MoBi₃O₆Cl₃ (C2/m, no. 12), (401̄) slab by ML-r²SCAN -> ionization potential 7.34 eV
amorphous As68Sr21B11 oxynitride with 39% N by ML-r²SCAN (remark: a learned potential made the glass) -> low-frequency dielectric constant 11.8
ordered Mg₀.₂Cd₀.₈S (R3m, no. 160), (112̄0) slab by ML-r²SCAN -> surface energy 0.48 J/m2
Sc3Se (I-4), (121) surface by ML-GGA-PBEsol -> surface energy 1.19 J/m2
PdHf11N16 (P2), neutral N vacancy, N-rich by ML-r²SCAN -> formation energy E_f 0.15 eV
Pnma CaSnO₃(100) contacted by P6̄2m TaN(101̄1) by ML-r2SCAN+rVV10 with HSE06 band edges (remark: this method failed a lab check) -> electron barrier height 0.10 eV
Cs3K2TlF6 (C2/m) by ML-HSE -> electronic dielectric constant 2.36
Y2Ti4O11 (P31c) by ML-HSE -> predicted Eg 4.47 eV
TcMg₃ electrode on amorphous HfO₂ by ML-r²SCAN (remark: a learned potential made the glass) -> work of adhesion Wad for rigid separation 1.94 J/m2
SnSb₂Te₄ (R3m, no. 160) by ML-r2SCAN+rVV10 -> elastic shear modulus 19.6 GPa
junction between CdS and InₓAl₁₋ₓAs (x = 0.25) (substrate: In₀.₃₇₅Al₀.₆₂₅As(001)) by ML-HSE06+SOC (remark: this method failed a lab check) -> conduction band discontinuity ΔEc (positive if higher in the second layer) 0.95 eV
ZnMn₂Ge (Fm3̄m, no. 225) by ML-GGA-PBEsol -> compression modulus 154 GPa
Al₆Hf₂Si (C2/m, no. 12) by ML-r²SCAN -> compression modulus 113 GPa
amorphous Al82Ti18 oxide by ML-r2SCAN+rVV10 (remark: a learned potential made the glass) -> mass per unit volume 3.35 g/cc
ZrSi/β-Ga₂O₃(001) by ML-r2SCAN with HSE06 band edges (remark: this method failed a lab check) -> electron barrier height -0.01 eV
BaPb2O3 (Imma) by ML-HSE -> predicted Eg 2.37 eV
CuBiSrS₃ (P2₁/m, no. 11), S_Sr defect, Δμ at the growth limit of lowest defect ΔHf by ML-r2SCAN+rVV10 with HSE06 band edges (remark: further charges may be stable) -> formation energy with the Fermi level at midgap 1.51 eV
Al₆ZnOs₄Si (Cmcm, no. 63) by ML-r²SCAN -> predicted Eg 0.43 eV
TiY₃Rb₂K₂Cl₁₆ (P1̄, no. 2) by ML-r2SCAN+U+rVV10 -> valence-band hole effective mass 28.6 m₀
MgNd₂Se₄ (Fd3̄m, no. 227), Hᵢ defect by an ML model of the study of a defect (r2SCAN+rVV10, against HSE06's band edges) (remark: further charges may be stable) -> defect formation energy at mid-gap under the most favorable growth conditions 1.29 eV
Zn2Ni3Pd10Ru (Pmm2) by ML-r²SCAN -> predicted Eg 0.00 eV
ordered BiSb₀.₅As₀.₅ (R3̄m, no. 166) by ML-HSE -> predicted Eg 0.00 eV
Fm-3m Pt(111) on R-3m KPrTe2(10-14), fit 2 by ML-r2SCAN+rVV10 with HSE06 band edges (remark: this method failed a lab check; 4f levels left out) -> electron barrier height 0.73 eV
MgAl2Zn14Cd21Te11S28 (P-1) by ML-r²SCAN -> high-frequency dielectric constant ε∞ (r2SCAN) 6.05